Surrogate-model predictions for materials that may not exist.

We ran ML-r2SCAN with HSE06 band edges on Nb on Sc's site in ScNbO4 (P2/c) (in the growth that favours it most) (remark: further charges may be stable) and found that its formation energy with Fermi level at valence band top (charge +2) is -6.98 eV. We ran ML-r2SCAN on Mg4Pt (Pbam) and found that its interband ε2 (3 eV) is 5.71. We ran ML-r2SCAN on LiCa2ReO6 (Fm-3m) and found that its strongest infrared line is 431 cm-1. We ran ML-r2SCAN on RbB3H8 (P2) and found that its mean phonon frequency is 1068 cm-1.